# Values estimated by a neural network (not first-principles results)

With ML-r2SCAN meta-GGA, we obtain for CCoPdSc2 (space group No. 123) a bulk modulus B_0 of 138 GPa.

Calculations on Ca2S7SrZr2 (space group No. 139) with ML-r2SCAN+rVV10 yield a hole eff. mass of 1.05 mₑ.

With ML-RPBE, we obtain for the (130) face of BiLaTe (space group No. 63) a DFT (RPBE) adsorption energy for O* of -0.70 eV.

With ML-HSE06 hybrid DFT, we obtain for Hf3O25P6Sr2 (space group No. 13) a high-frequency dielectric constant of 2.69.

Calculations on SiSnTe4 (space group No. 82) with ML-HSE06 hybrid DFT yield a predicted energy band gap of 1.10 eV.

With ML-r2SCAN meta-GGA, we obtain for Ti10Cu6Ni3Pt13 (space group Cm) a ΔH_f of -0.75 eV per atom.

Calculations on Ba3Ge2Te6 (space group I4/mmm) with ML-HSE06 hybrid DFT yield a predicted energy band gap of 0.00 eV.

Calculations on amorphous Sb84Y16 oxide with ML-r2SCAN meta-GGA (remark: a learned potential made the glass) yield a predicted bandgap energy with band tails included of 2.59 eV.

With ML-r2SCAN+rVV10, we obtain for FeIn2SiTe6 (space group No. 5) a predicted energy band gap of 0.43 eV.

With ML-HSE06 + SOC, we obtain for Si0.3125Ge0.6875/Al0.9375Ga0.0625As0.375P0.625 on GaAs(110) (remark: this method failed a lab check) a band offset CBM(Al0.9375Ga0.0625As0.375P0.625) − CBM(Si0.3125Ge0.6875) of -0.09 eV.

Calculations on SmAl2Ga2B3O12 (space group P-1) with ML-r2SCAN+rVV10 yield a hole eff. mass of 6.2 mₑ.

With ML-RPBE, we obtain for the (110) face of Ni4TaY (space group No. 65) a DFT (RPBE) adsorption energy for H* of -0.78 eV.

Calculations on a hexagonal GaN(10-10)/cubic C(100) junction with ML-r2SCAN+rVV10 with HSE06 band edges yield a band offset VBM(GaN) − VBM(C) of -1.17 eV.

With ML-r2SCAN+rVV10, we obtain for non-crystalline Hf0.94B0.06O1.97 (remark: a learned potential made the glass) a mass density ρ_m of 9.21 g/cm³.

With ML-r2SCAN on a learned potential's paths, we obtain for O_i diffusion in Ce5OW3 (space group No. 193) (path: the easiest) a migration energy barrier of 1.26 eV.

Calculations on amorphous Ta68Y28Ti4 oxide with ML-r2SCAN+rVV10 (remark: a learned potential made the glass) yield a tensile modulus of 98 GPa.